Estimated by a model fitted to DFT

When Ga(010)/ilmenite-type ZnTiO3(10−14) is calculated with ML-predicted r2SCAN+rVV10 (remark: this method failed a lab check: a work of adhesion's change between two substrates), the work of separation is 0.8 J/m².

We ran ML-predicted r2SCAN+rVV10 on a Mo3B2(110)/MgPd(110) junction and found that its work of separation is 3.9 J/m².

When a B13C2(0001)/AlInN2(010) [wurtzite (10-10)] junction is calculated with ML-predicted r2SCAN+rVV10 (remark: this method failed a lab check: work of separation), the work of separation is 3.2 J/m².

When La(001)/SiO2(100) (rutile type) is calculated with ML-predicted r2SCAN+rVV10 (remark: this method failed a lab check: a work of adhesion's change between two substrates), the work of separation is 0.8 J/m².

When a Nb3Au(110)/KNdS2(10-14) junction is calculated with ML-predicted r2SCAN+rVV10 (remark: this method failed a lab check: work of separation), the work of separation is 1.6 J/m².

We ran ML-predicted r2SCAN+rVV10 on a CuAl2(110)/HfN(100) junction and found that its work of separation is 2 J/m².

We ran ML-predicted r2SCAN+rVV10 on a HfSi(001)/ZnO(11-20) junction (remark: this method failed a lab check: work of separation) and found that its work of separation is 1.8 J/m².

We ran ML-predicted r2SCAN+rVV10 on a bcc W(100)/ScAl3(100) junction and found that its work of separation is 4.5 J/m².

When a RuSi(110)/MnO(100) junction is calculated with ML-predicted r2SCAN+rVV10, the work of separation is 1.6 J/m².

We ran ML-predicted r2SCAN+rVV10 on Pnma PdSi(111) on I4/mmm TiAl3(001) and found that its work of separation is 3.4 J/m².

When an YSe(100)/Nb(100) junction is calculated with ML-predicted r2SCAN+rVV10, the work of separation is 1.9 J/m².

When an YZn(100)/Si(100) junction is calculated with ML-predicted r2SCAN+rVV10 (remark: this method failed a lab check: work of separation), the work of separation is 2.8 J/m².

When a FePt(100)/NbGa3(112) junction is calculated with ML-predicted r2SCAN+rVV10, the work of separation is 3.8 J/m².

We ran ML-predicted r2SCAN+rVV10 on R-3 Pd20Te7(01-12) on P4/nmm NdSF(001) (remark: this method failed a lab check: work of separation) and found that its work of separation is 1 J/m².

When a SrN6(001)/SrHBr(001) junction is calculated with ML-predicted r2SCAN+rVV10, the work of separation is 0.3 J/m².

We ran ML-predicted r2SCAN+rVV10 on Li(110)/lithium niobate-type LiTaO3(11−20) (remark: this method failed a lab check: a work of adhesion's change between two substrates) and found that its work of separation is 1.6 J/m².

We ran ML-predicted r2SCAN+rVV10 on Pm-3m TbMg(110) on P21/c Sr2B2O5(001) (remark: this method failed a lab check: work of separation) and found that its work of separation is 1.1 J/m².

When Y(0001)/zircon-type ScPO4(100) is calculated with ML-predicted r2SCAN+rVV10 (remark: this method failed a lab check: a work of adhesion's change between two substrates), the work of separation is 1.4 J/m².

We ran ML-predicted r2SCAN+rVV10 on a MgB9N(0001)/Si(100) junction and found that its work of separation is 2.5 J/m².

When a TiAl(110)/Ti(0001) junction is calculated with ML-predicted r2SCAN+rVV10, the work of separation is 3.9 J/m².

We ran ML-predicted r2SCAN+rVV10 on Fd-3m LaMg2(111) on P-3m1 PtSe2(0001) and found that its work of separation is 2.1 J/m².

When a Fe(110)/CuAl(10-1) junction is calculated with ML-predicted r2SCAN+rVV10, the work of separation is 3.4 J/m².

When Pd(001)/anti-anatase-type Mo2N(001) is calculated with ML-predicted r2SCAN+rVV10 (remark: this method has passed no lab check, and failed one on pairs that react), the work of separation is 3.7 J/m².

We ran ML-predicted r2SCAN+rVV10 on a Co2Si(100)/CuGaS2(103) junction (remark: this method failed a lab check: work of separation) and found that its work of separation is 2.3 J/m².

When a Ni3Sn4(100)/TaN(10-10) [P-62m] junction is calculated with ML-predicted r2SCAN+rVV10, the work of separation is 3.9 J/m².

When a Rb2Te(110)/ScNiSb(110) junction is calculated with ML-predicted r2SCAN+rVV10, the work of separation is 0.8 J/m².

When a hexagonal CdSe(11-20)/Cs2PbCl6(100) junction is calculated with ML-predicted r2SCAN+rVV10, the work of separation is 0.2 J/m².

We ran ML-predicted r2SCAN+rVV10 on a HfH2(101)/RbErS2(10-14) junction (remark: this method failed a lab check: work of separation) and found that its work of separation is 0.9 J/m².

We ran ML-predicted r2SCAN+rVV10 on a TaRu(101)/Pd2Si(10-10) junction and found that its work of separation is 3.9 J/m².

We ran ML-predicted r2SCAN+rVV10 on a ScAlN2(010) [wurtzite (10-10)]/MgV2O6(001) junction and found that its work of separation is 1.9 J/m².

When a BaMgF4(010)/CsAu(100) junction is calculated with ML-predicted r2SCAN+rVV10, the work of separation is 0.4 J/m².

When an In(001)/Ti(10-10) junction is calculated with ML-predicted r2SCAN+rVV10, the work of separation is 3 J/m².